Calculated results with some random noise added

m-HfO2, N_O-Sr_Hf associate by approximate HSE06 → complex binding energy for Fermi level in the middle of the gap (> 0 is attractive) -0.79 eV